According to ML-HSE06 with spin–orbit coupling, the Ge/GaAs₁₋ₓSbₓ (x = 0.375) heterojunction, strained to GaAs (110) (remark: this method failed a lab check) has a hole barrier from the first layer into the second of 0.04 eV.
According to ML-HSE06 with spin–orbit coupling, the InAs₁₋ₓPₓ (x = 0.1875)/In₀.₆₂₅Ga₀.₃₇₅As₀.₁₂₅P₀.₈₇₅ heterojunction, strained to GaAs (001) (remark: this method failed a lab check) has a hole barrier from the first layer into the second of 0.57 eV.
According to ML-HSE06 with spin–orbit coupling, the In₀.₃₁₂₅Ga₀.₆₈₇₅As₀.₉₃₇₅P₀.₀₆₂₅/InₓAl₁₋ₓP (x = 0.25) heterojunction, strained to GaAs₀.₃₇₅Sb₀.₆₂₅ (110) (remark: this method failed a lab check) has a hole barrier from the first layer into the second of 0.62 eV.
According to ML-HSE06 with spin–orbit coupling, the InₓAl₁₋ₓP (x = 0.0625)/In₀.₃₇₅Al₀.₂₅Ga₀.₃₇₅P heterojunction, strained to AlP (001) (remark: this method failed a lab check) has a hole barrier from the first layer into the second of -0.51 eV.